Estimates, from a fitted model

Hint: SrSbPt has an ML-estimated Debye temperature of 211 K.
It is well established that the ML-estimated θ_D of Cu6Mo6C is 540 K.
TePt₂ is known to have a room-temperature ML-estimated Debye temperature of 180 K.